Properties predicted by machine learning for materials that may not exist

ML-r²SCAN run on Ag₂CdGeS₄ [I4̄2m, #121] finished: static dielectric constant = 9.6
ML-r2SCAN with HSE06's shift run on glassy Ba₀.₆₃Si₀.₃Al₀.₀₇O₀.₃₇₆N₀.₆₄ (remark: a learned potential made the glass; this method failed a lab check) finished: estimated Tauc gap = 2.80 eV
ML-r2SCAN with hybrid band edges run on a-B₀.₈Mg₀.₂O₁.₄ on monolayer MoS₂ (remark: a learned potential made the glass; this method failed a lab check) finished: electron barrier = 3.37 eV
ML-r2SCAN+rVV10 run on thortveitite-type In₂Si₂O₇(110) on tetragonal BaTiO₃(110) (remark: this method failed a lab check) finished: work of separation = 1.45 J/m²